formula & space group & functional & remark & result \\
\hline
PdIr3Ni6InTa & P4/nmm & ML-r2SCAN & - & energy of formation -0.2 eV/atom \\
amorphous Al73Te16Os11 oxide & - & ML-r2SCAN & a learned potential made the glass & static dielectric constant 10 \\
NiCaSi2(01-18) surface & R-3m & ML-r2SCAN & - & work function 3.9 eV \\
BiAsS & Cmce & ML-r2SCAN & - & estimated band gap 0.0 eV \\